Machine-learning estimates, not calculations

Q: What does ML-r2SCAN+rVV10 give for LaMg₃(100) on top of Pt₂Si(100)?
A: The work of separation is 3 J/m².

Task: estimate the ML-r2SCAN+rVV10 result for Im-3m Fe(110) on P63/mmc Pt2B(0001).
Answer: work of separation 4.12 J/m²

Q: What does ML-r2SCAN+rVV10 give for Sr(111) on MoO2(−101) (tugarinovite structure) (remark: this method has passed no lab check, and failed one on pairs that react)?
A: The work of separation is 2.39 J/m².

Task: estimate the ML-r2SCAN+rVV10 result for P63/mcm Hf5Ge3(10-10) on Fd-3m CoAl2O4(110) (remark: this method failed a lab check: work of separation).
Answer: work of separation 2.89 J/m²